Estimated by a model fitted to DFT

{"compound": "hexagonal Ti(10-11) covered by tetragonal SrGa4(101)", "method": "surrogate r2SCAN+rVV10", "work of separation [J m-2]": 3.21}
{"compound": "cubic SrMg(111) covered by cubic NiAl(111)", "method": "surrogate r2SCAN+rVV10", "work of separation [J m-2]": 2.48}
{"compound": "NiAl(110) deposited on VN(110)", "method": "surrogate r2SCAN+rVV10", "remark": "this method has passed no lab check, and failed one on pairs that react", "work of separation [J m-2]": 3.13}
{"compound": "wolframite-type InNbO4(110) covered by hexagonal TiB2(0001)", "method": "surrogate r2SCAN+rVV10", "remark": "this method failed a lab check: work of separation", "work of separation [J m-2]": 3.48}
{"compound": "Fm-3m NdSe(100) on F-43m ZnSe(100)", "method": "surrogate r2SCAN+rVV10", "remark": "this method failed a lab check: work of separation", "work of separation [J m-2]": 0.94}
{"compound": "cubic LaSn3(100) covered by B1 HoS(100)", "method": "surrogate r2SCAN+rVV10", "work of separation [J m-2]": 1.18}
{"compound": "cubic Pd3Sn(110) covered by cubic RhSi(110)", "method": "surrogate r2SCAN+rVV10", "work of separation [J m-2]": 3.16}
{"compound": "orthorhombic ZnSiN2(100) covered by γ-Ni(111)", "method": "surrogate r2SCAN+rVV10", "remark": "this method failed a lab check: work of separation", "work of separation [J m-2]": 2.55}
{"compound": "Cmcm ZrSi(001) on R-3 MgTiO3(01-12)", "method": "surrogate r2SCAN+rVV10", "remark": "this method failed a lab check: work of separation", "work of separation [J m-2]": 2.02}
{"compound": "cubic CaTe(100) covered by trigonal IrGe4(10-11)", "method": "surrogate r2SCAN+rVV10", "remark": "this method failed a lab check: work of separation", "work of separation [J m-2]": 0.78}
{"compound": "orthorhombic SrCaSn(100) covered by trigonal Li2ZrF6(20-21)", "method": "surrogate r2SCAN+rVV10", "work of separation [J m-2]": 0.31}
{"compound": "W5Si3-type V5Si3(100) covered by D03-ordered Fe3Al(100)", "method": "surrogate r2SCAN+rVV10", "work of separation [J m-2]": 4.95}